Estimates, from a fitted model

# ML-estimated a-axis lattice constant [ångströms]; ML-estimated Debye characteristic temperature [K]
cerium thallium oxide (CeTlO2) (R-3m, rhombohedral): 3.68 236
barium platinum carbide (Ba2PtC2) (P-3m1, trigonal): 5.67 205
I4/mcm Ti2N0.7O0.3: 5.74 570
Ru3Pb4BrO8 (P4/mmm, tetragonal): 4.69 235
P-62m Lu6FeMo2: 9.5 189
HoFe2Ir2 intermetallic (I4/mmm, tetragonal): 4.14 258
NaSi6N6 (Pa-3, cubic): 8.1 811
Fe2P3H3PbO9 (R3m, rhombohedral): 9.4 378
F-43m Nb0.71Ti0.29FeBi: 6.3 283
LiGa(CO)4 (P-43m, cubic): 7.7 327
strontium yttrium copper oxide (Sr2YCu3O6) (P4/mmm, tetragonal): 3.84 390
gadolinium rubidium chloride (Gd3RbCl10) (P6_3mc, hexagonal): 8.8 205
Co0.342Pd0.038Pt0.43Bi2.19Te4 (R-3m, rhombohedral): 5.15 150
P3121 Si0.7Ti0.3O2: 6.5 567
Fm-3m Rb2KGdBr6: 10.6 136
Fm-3m Ni0.6Mn2.4Sn: 5.95 310
indium gallium oxide (In3GaO) (Pm-3m, cubic): 4.58 178
SmCu3(BiO3)4 (Im-3, cubic): 9.1 348
TlBF6 (P4_12_12, tetragonal): 5.90 191
Al10Co40Mn33In17 intermetallic (Fm-3m, cubic): 6.01 348
calcium nickel iridium oxide (CaNiIr3O8) (R-3m, rhombohedral): 7.4 357
sodium cadmium oxide (Na2CdO2) (I4/mmm, tetragonal): 3.52 378
CaZn13 intermetallic (Fm-3c, cubic): 10.4 361
I-4m2 K5Sr4Sn5H4S17N0.95O0.05: 10.0 219
P63/mcm KGd5Sn3: 8.6 186
nickel osmium lead oxide (NiOsPb2O6) (P-3m1, trigonal): 6.8 258
HfAu2 intermetallic (P-3m1, trigonal): 3.59 215
GdMg5Rh intermetallic (P4/mmm, tetragonal): 6.6 288
P61 Cs2CoCu4H2N4O: 7.6 227
iron cobalt germanide (Fe0.98Co0.02Ge2) (I4/mcm, tetragonal): 5.95 420
P4/nmm PrSiIr: 5.16 222
K2PdBr1.58Cl2.42 (P4/mmm, tetragonal): 6.7 169